AlGaAs (Al fraction 0.5625)/In0.0625Al0.25Ga0.6875As heterojunction, strained to GaAs (110) by ML-HSE06+SOC (remark: this method failed a lab check) => conduction band offset (In0.0625Al0.25Ga0.6875As relative to Al0.5625Ga0.4375As) -0.18 eV
In0.5Al0.25Ga0.25As/Si on Si(001) by ML-HSE06+SOC (remark: this method failed a lab check) => conduction band offset (Si relative to In0.5Al0.25Ga0.25As) -0.19 eV
Al0.125Ga0.875As0.5625Sb0.4375/InAlP (In fraction 0.0625) heterojunction, strained to In0.75Al0.25P (110) by ML-HSE06+SOC (remark: this method failed a lab check) => conduction band offset (In0.0625Al0.9375P relative to Al0.125Ga0.875As0.5625Sb0.4375) -0.26 eV
InGaAs (In fraction 0.5625)/AlSb heterojunction, strained to GaAs0.3125Sb0.6875 (110) by ML-HSE06+SOC (remark: this method failed a lab check) => conduction band offset (AlSb relative to In0.5625Ga0.4375As) 0.99 eV
AlAsSb (Sb fraction 0.375)/GaAsSb (Sb fraction 0.9375) heterojunction, strained to GaSb (001) by ML-HSE06+SOC (remark: this method failed a lab check) => conduction band offset (GaAs0.0625Sb0.9375 relative to AlAs0.625Sb0.375) -0.10 eV
Si0.21875Ge0.6875Sn0.09375/GeSn (Sn fraction 0.03125) heterojunction, strained to Cd0.1875Mg0.8125S (110) by ML-HSE06+SOC (remark: this method failed a lab check) => conduction band offset (Ge0.96875Sn0.03125 relative to Si0.21875Ge0.6875Sn0.09375) -0.07 eV
Zn0.25Cd0.75S0.5Se0.5/AlSb heterojunction, strained to InP (001) by ML-HSE06+SOC (remark: this method failed a lab check) => conduction band offset (AlSb relative to Zn0.25Cd0.75S0.5Se0.5) 0.87 eV
InAs/In0.1875Al0.8125P0.25Sb0.75 on InP(001) by ML-HSE06+SOC (remark: this method failed a lab check) => conduction band offset (In0.1875Al0.8125P0.25Sb0.75 relative to InAs) 1.05 eV
AlAs0.0625Sb0.9375/In0.875Al0.125As0.5625Sb0.4375 on GaSb(001) by ML-HSE06+SOC (remark: this method failed a lab check) => conduction band offset (In0.875Al0.125As0.5625Sb0.4375 relative to AlAs0.0625Sb0.9375) -1.02 eV
In0.25Ga0.75Sb/AlSb on In0.4375Ga0.5625Sb(001) by ML-HSE06+SOC (remark: this method failed a lab check) => conduction band offset (AlSb relative to In0.25Ga0.75Sb) 0.70 eV
GaAs/SiGe (Ge fraction 0.375) heterojunction, strained to GaAs0.5Sb0.5 (001) by ML-HSE06+SOC (remark: this method failed a lab check) => conduction band offset (Si0.625Ge0.375 relative to GaAs) -0.25 eV
In0.25Ga0.75As0.6875Sb0.3125/In0.6875Al0.125Ga0.1875P heterojunction, strained to AlP0.5625Sb0.4375 (001) by ML-HSE06+SOC (remark: this method failed a lab check) => conduction band offset (In0.6875Al0.125Ga0.1875P relative to In0.25Ga0.75As0.6875Sb0.3125) 0.27 eV
In0.5Al0.125Ga0.375As0.6875P0.3125/AlAs heterojunction, strained to GaAs (001) by ML-HSE06+SOC (remark: this method failed a lab check) => conduction band offset (AlAs relative to In0.5Al0.125Ga0.375As0.6875P0.3125) 0.22 eV
In0.6875Ga0.3125As0.875Sb0.125/In0.3125Ga0.6875As0.75Sb0.25 on InP(001) by ML-HSE06+SOC (remark: this method failed a lab check) => conduction band offset (In0.3125Ga0.6875As0.75Sb0.25 relative to In0.6875Ga0.3125As0.875Sb0.125) 0.22 eV
GaAsSb (Sb fraction 0.6875)/Zn0.25Cd0.75Se0.875Te0.125 heterojunction, strained to GaAs0.3125Sb0.6875 (001) by ML-HSE06+SOC (remark: this method failed a lab check) => conduction band offset (Zn0.25Cd0.75Se0.875Te0.125 relative to GaAs0.3125Sb0.6875) -0.35 eV
In0.625Al0.375As0.5P0.5/InAlAs (In fraction 0.0625) heterojunction, strained to Zn0.25Cd0.75Se (001) by ML-HSE06+SOC (remark: this method failed a lab check) => conduction band offset (In0.0625Al0.9375As relative to In0.625Al0.375As0.5P0.5) 0.14 eV